{"formula": "SrSiIrO6", "sg": "P-31c", "xc": "ML-r2SCAN meta-GGA", "Curie Weiss temperature [K]": -342}
{"formula": "Pt3Co4Ir", "sg": "P4/mmm", "xc": "ML-r2SCAN meta-GGA", "reflectance (550 nm) [%]": 66.5}